Learned estimates of DFT results for known or invented materials

ML-r2SCAN+rVV10 predicts that Ru4Si3(001) grown on LaP(100) (remark: this method failed a lab check) has an interfacial work of separation of 2.25 J m-2.

ML-r2SCAN+rVV10 gives Pd3S(111) grown on Lu2Ti2O7(100) (remark: this method failed a lab check) an interfacial work of separation of 0.97 J m-2.

ML-r2SCAN+rVV10 predicts that Pnma CaH2(100) on F-43m AlAs(110) (remark: this method failed a lab check) has an interfacial work of separation of 1.30 J m-2.

ML-r2SCAN+rVV10 gives ZrB2(10-11) grown on TaB2(0001) (remark: this method failed a lab check) an interfacial work of separation of 4.82 J m-2.

ML-r2SCAN+rVV10 predicts that GaAs(110) grown on Nb5Ge3(110) (remark: this method failed a lab check) has an interfacial work of separation of 2.51 J m-2.

ML-r2SCAN+rVV10 gives Fm-3m VH2(110) on P63/mmc La(0001) (remark: this method failed a lab check) an interfacial work of separation of 2.54 J m-2.

ML-r2SCAN+rVV10 gives PbS(110) grown on Ag(111) (remark: this method failed a lab check) an interfacial work of separation of 1.05 J m-2.

ML-r2SCAN+rVV10 gives Li3P(0001) grown on LaVO4(010) (remark: this method failed a lab check) an interfacial work of separation of 0.73 J m-2.